Predictions of a model fitted to DFT for possibly hypothetical materials

At the ML-DFT (r2SCAN) level, chlorine in tantalum at 450 K shows a grain boundary segregation free energy of -1.93 eV. According to ML-DFT (r2SCAN), amorphous cobalt-phosphorus (88 at.% Co and 12 at.% P) (remark: a learned potential made the glass) has a material density of 8.45 g/cm3. According to ML-DFT (r2SCAN), amorphous Si49Ti35Y16 oxide (remark: a learned potential made the glass) has an estimated energy gap including band tails of 3.25 eV. According to ML-r²SCAN+rVV10, cubic BP(110) covered by marcasite-type OsSb₂(110), coincidence cell 3 (remark: this method failed a lab check) has a work of separation W_sep of 1.45 J/m^2.